A fitted model's guesses (not simulated directly):

Calculations on ScPt on SiGe(110) with ML-r2SCAN with HSE06 band edges (remark: this method failed a lab check) yield an n-type barrier height of 0.57 eV.

With ML-r2SCAN with HSE06 band edges, we obtain for PdTe on Si(110) (remark: this method failed a lab check) an n-type barrier height of 0.64 eV.

Calculations on a Sc2Pt/AlN(10-10) Schottky contact with ML-r2SCAN with HSE06 band edges (remark: this method failed a lab check) yield an n-type barrier height of 2.65 eV.

With ML-r2SCAN with HSE06 band edges, we obtain for a Ti5Ge3/3C-SiC(110) Schottky contact (remark: this method failed a lab check) an n-type barrier height of 0.38 eV.